Estimates from a network trained on simulations for known or invented materials (not first-principles results):

Compound, Symmetry, Case, Theory, Barrier height for migration [eV]
BiAgO2, "R-3m, no. 166", "Ag hopping between interstitial positions, ion charge: 1, path: the easiest", ML-r2SCAN on a learned potential's paths, 0.2
Ca5(PO4)3F, P63/m, "Ca migration by the interstitial mechanism, charge: 2, path: the easiest", ML-r2SCAN on a learned potential's paths, 1.2
CePdSn, P-62m, "Ce migration by the vacancy mechanism, path: the easiest", ML-r2SCAN on a learned potential's paths, 1.8
double perovskite WNiBa2O6, -, "O vacancy diffusion, ion charge: -2, path: the easiest", ML-HSE06 on a learned potential's paths, 1.4
Ru7C, "R-3m, no. 166", "C vacancy diffusion, path: the easiest", ML-r2SCAN on a learned potential's paths, 2.8
CuCo, "Pmma, no. 51", "Co vacancy diffusion, path: the easiest", ML-r2SCAN on a learned potential's paths, 1.0
Cu7MnSe2S4, "P-43m, no. 215", "Mn vacancy diffusion, path: the easiest", ML-r2SCAN+rVV10 on a learned potential's paths, 1.2
IrNi5Co6, "Cmmm, no. 65", "Ni vacancy diffusion, path: the easiest", ML-r2SCAN on a learned potential's paths, 1.3